Crystal, Symmetry, Case, Functional, Remark, Result
MgSeO4, P21/c, -, ML-r2SCAN, -, predicted hydrostatic deformation potential of the gap (dE_g/dlnV) -2.35 eV
amorphous Al50Hf32Sr18 oxide, -, -, ML-r2SCAN+rVV10, a learned potential made the glass, average cation CN 5.44
Ti8PoO18, P-3, -, ML-HSE06, -, predicted band gap including spin-orbit coupling 3.17 eV
ThZrTe14Ir7F15, P-1, at 300 K, ML-r2SCAN, -, median relaxation time of heat-carrying phonons 15.5 ps
Mg3Mo4Al7, C2/m, -, ML-r2SCAN, -, imaginary part of the interband dielectric function at 1 eV 29.1
La3MgCu3, Cmcm, -, ML-r2SCAN, -, reflectivity at 650 nm 68.0 %
Cu2Au8Zn, Fmmm, -, ML-r2SCAN, -, imaginary part of the interband dielectric function at 1.25 eV 5.39
RbBiCu2Cl6, R-3, -, ML-r2SCAN+rVV10 shifted to the HSE06 gap, -, RI at 589 nm (along c) 1.79